# Estimates from a network trained on simulations (not calculations)

compound; symmetry; method; maximum plasma frequency [eV]
CaPd2As; R-3m; ML-DFT-r2SCAN; 5.5
LiPtGe; Imm2; ML-DFT-r2SCAN; 6.7
Nb3Cu2Pb2; Cmmm; ML-DFT-r2SCAN; 4.8
CaMnIn4S8; R3m; ML-DFT-r2SCAN; 0.6
Ba12Sr3Mg2Au5; P4/mmm; ML-DFT-r2SCAN; 2.1
MgIr2Si; Cmcm; ML-DFT-r2SCAN; 5.8
Sr2MgFe4Co2P3Pt2; I4/mmm; ML-DFT-r2SCAN; 2.9
Pd2AuH2; I4/mmm; ML-DFT-r2SCAN; 6.7
Y2ZrRuMn3Ge2; Amm2; ML-DFT-r2SCAN; 2.3
BaSi2Ru4O11; C2/c; ML-r²SCAN+U; 1.3
Ba2SrY6Zn6; Amm2; ML-DFT-r2SCAN; 2.5
YTa2Ge4; I4/mmm; ML-DFT-r2SCAN; 3.6
Sr4ScAu3; Pmmm; ML-DFT-r2SCAN; 3.6
Ba2Au3Te4Ga; P4/nmm; ML-DFT-r2SCAN; 3.6
Zr2Te5; Pmma; ML-r²SCAN+rVV10; 4.2
V2S; C2/m; ML-DFT-r2SCAN; 2.1